Estimates for ideal, clean interfaces

ML-r²SCAN+rVV10 gives Pt3Sn(111) bonded to hafnium nitride (001) (remark: this method has passed no lab check, and failed one on pairs that react) a work of separation of 3.41 J m-2.

ML-r²SCAN+rVV10 predicts that strontium hydride bromide (001) covered by thulium(0001) (remark: this method failed a lab check: work of separation) has a work of separation of 0.68 J m-2.

ML-r²SCAN+rVV10 predicts that niobium(110) bonded to C49-type titanium disilicide (001) (remark: this method has passed no lab check, and failed one on pairs that react) has a work of separation of 4.22 J m-2.

ML-r²SCAN+rVV10 gives CoPt(101) covered by hafnium tritelluride (001) a work of separation of 1.26 J m-2.

ML-r²SCAN+rVV10 predicts that indium antimonide (100) covered by titanium carbide (100) (remark: this method failed a lab check: work of separation) has a work of separation of 0.93 J m-2.

ML-r²SCAN+rVV10 gives PtGeSe(100) covered by cubic cadmium selenide (110) a work of separation of 0.83 J m-2.

ML-r²SCAN+rVV10 gives P63/mmc Ru(0001) on Pm-3m YAg(100) a work of separation of 3.77 J m-2.

ML-r²SCAN+rVV10 predicts that CaMg2As2(10-11) covered by magnesium antimonide (10-11) has a work of separation of 1.26 J m-2.

ML-r²SCAN+rVV10 gives RbHoS2(0001) covered by rubidium oxide (111) a work of separation of 0.6 J m-2.

ML-r²SCAN+rVV10 gives rhodium(111) covered by aluminum(111) a work of separation of 4.84 J m-2.

ML-r²SCAN+rVV10 predicts that LaMg(110) covered by nickel ditelluride (0001) has a work of separation of 1.9 J m-2.

ML-r²SCAN+rVV10 gives MgRh2O4(111) covered by rubidium telluride (111) a work of separation of 1.31 J m-2.

ML-r²SCAN+rVV10 predicts that hafnium monosilicide (001) covered by tungsten diphosphide (111) has a work of separation of 2.59 J m-2.

ML-r²SCAN+rVV10 gives P63/mmc Ti3Al(20-21) on Cmcm InVO4(011) (remark: this method failed a lab check: work of separation) a work of separation of 3.28 J m-2.

ML-r²SCAN+rVV10 predicts that chromium nitride (100) covered by rhombohedral gallium oxide (0001) has a work of separation of 1.53 J m-2.

ML-r²SCAN+rVV10 gives hexagonal cobalt(10-10) covered by Ti2AlC(0001) a work of separation of 4.73 J m-2.